Estimates, from a fitted model

For each compound: ML-estimated H_V [gigapascals]; ML-estimated formation enthalpy [eV/atom]; ML-estimated thermal conductivity [W/(cm K)]; ML-estimated volume per atom [Å³]; ML-estimated highest phonon frequency [meV]
Ce7Rh1.45Ge6.55In6 3.54 -0.76 0.014 24.1 28.9
Li0.93Ag0.07InSe2 1.70 -0.94 0.029 25.4 43.1
Fd-3m DyMo2 4.78 0.01 0.23 19.52 35.6
P-62m PPtRu 7.7 -0.54 0.20 14.02 53.2
NiAsIr 2.91 -0.29 0.12 13.19 35.8
Bi1.37Sb0.55Pt0.96Zn0.04 4.36 -0.34 0.015 24.6 21.4
Pm-3m Al6HoZr 3.21 -0.50 0.43 18.25 41.1
TaTiZr 2.92 -0.04 0.15 19.69 31.0